Estimates, from a fitted model

# ML-estimated band gap [electron volts]; ML-estimated mean atomic volume [Å³]
CoP2.76As0.24: 0.38 14.28
ScV2NO5: 2.10 12.67
Cs2P2Pd0.9Pt0.1Se6: 1.53 31.2
AgLaSiTe4: 1.30 30.8
AuSeF: 1.71 19.50
LiSbSe1.2S0.8: 1.02 22.6
ScPRu2: 0.28 13.98
PrFO: 5.58 15.18
Hg2TePt2Se3: 0.56 23.6
Zr5BaAs4O21: 4.96 14.31
LiBiMo3S8: 0.83 19.38
Lu0.6Y0.4VO4: 3.65 13.08
InSbSe3: 1.24 26.4
Re0.95Mo0.05OSe: 0.92 16.01
Al1.51Ag0.49ZnSnS4: 2.28 22.2
Au6PS5Cl: 1.92 22.0
K2RbCl3O9: 7.85 17.20
Sb2SeI2O11: 3.58 15.13
SrHf(PTe4)2: 0.68 31.8
Bi0.52Sc1.48Se3: 0.86 24.6
Mn0.1Pd0.9S (F-43m, no. 216): 0.76 17.46
La4.96Nd0.04As2S9Cl3: 2.88 24.9
Ta1.92Nb0.08SnO6: 2.77 12.87
ZnLi2Si4Ge3: 0.72 18.61
SrAg1.3Tl0.7GeSe4: 1.61 26.2
Ti0.2Si0.8O2: 4.88 13.44
TlCu1.83Fe0.17Se2: 0.75 21.4
Tl2ZnSiTe4: 1.03 30.1
CoBO3: 2.34 8.10
CoSbSe: 0.41 18.25
LiBa2B3O7: 5.93 12.61
Na2Te8ZnSn3: 1.06 33.9